Predictions of a model fitted to DFT for possibly hypothetical materials.

Compound & Functional & Electron barrier [eV] \\
\hline
Pb(001) coating on wolframite-structured InTaO4(−111) & ML-r2SCAN+rVV10 with HSE06 band edges & 1.89 \\